Surrogate-model predictions

Ge in Fd-3m, Cl migration by the interstitial mechanism, diamond-cubic, charge -1 / ML-estimated HSE06 hybrid DFT / migration barrier: 1.31 eV
α-quartz SiO2, defect pair of a P dopant on a Si site and K in an interstitial position (P_{Si}–K_{i}) / ML-estimated HSE06 hybrid DFT / complex binding energy ((P_{Si}–K_{i})[0] from P_{Si}[1-] + K_{i}[1+], positive = bound): 2.17 eV
monoclinic ZrO2 in P21/c, Se_{i} diffusion, +4 charge state / surrogate r2SCAN meta-GGA / migration barrier: 2.61 eV
Si2N2O in Cmc21, vacancy of Si next to interstitial N / ML-predicted HSE06 hybrid DFT (remark: shallow levels aren't counted) / (0/1-) thermodynamic transition level above the valence band edge: 2.24 eV
rhombohedral YOF in R-3m, Hf_{i} diffusion, +4 charge state / ML-predicted r2SCAN meta-GGA / migration barrier: 2.17 eV
rutile (TiO2), defect pair of C in an interstitial position and a native Ti interstitial (C_{i}–Ti_{i}) / ML-predicted HSE06 hybrid DFT / complex binding energy ((C_{i}–Ti_{i})[8+] from C_{i}[4+] + Ti_{i}[4+], positive = bound): -0.64 eV
α-quartz GeO2 in P3121, defect pair of a Hf dopant on a Ge site and a Ti dopant on a Ge site (Hf_{Ge}–Ti_{Ge}) / surrogate HSE06 hybrid DFT (remark: shallow levels aren't counted) / (1+/0) thermodynamic transition level above the valence band edge: 0.59 eV
theta-Al2O3, defect pair of a C dopant on an O site and a C dopant on an O site (C_{O}–C_{O}) / ML-estimated HSE06 hybrid DFT / complex binding energy ((C_{O}–C_{O})[1-] from C_{O}[1-] + C_{O}[0], positive = bound): 2.42 eV
zinc blende GaAs in F-43m, defect pair of a Sn dopant on a Ga site and a W dopant on a Ga site (Sn_{Ga}–W_{Ga}) / ML-estimated HSE06 hybrid DFT / complex binding energy (neutral pair from neutral constituents, positive = bound): 0.37 eV
ceria (CeO2), defect pair of a N dopant on an O site and a Te dopant on an O site (N_{O}–Te_{O}) / estimated HSE06 hybrid DFT / complex binding energy (Fermi level in the middle of the gap, positive = bound): 1.24 eV
HfO2 in Pca21, W on Hf's site next to a vacancy of O / ML-HSE06 hybrid DFT (remark: shallow levels aren't counted) / (1+/0) thermodynamic transition level above the valence band edge: 3.77 eV
rhombohedral LaAlO3, defect pair of a B dopant on an Al site and a La vacancy (B_{Al}–V_{La}) / estimated HSE06 hybrid DFT / complex binding energy (neutral pair from neutral constituents, positive = bound): 1.11 eV